Estimated by a model fitted to DFT

* SrZnF<sub>4</sub>(001)/CaO<sub>2</sub>(001) junction: ML-estimated r²SCAN+rVV10 work of separation 0.66 J/m²
* LaTaO<sub>4</sub>(001)/Na<sub>2</sub>O(110) junction: ML-estimated r²SCAN+rVV10 work of separation 1.99 J/m²
* Ag<sub>3</sub>AsSe<sub>3</sub>(11-20)/RbLaO<sub>2</sub>(10-14) junction: ML-estimated r²SCAN+rVV10 work of separation 0.72 J/m²
* BaSiO<sub>3</sub>(001)/InSe(0001) [P6<sub>3</sub>/mmc] junction: ML-estimated r²SCAN+rVV10 work of separation 0.29 J/m²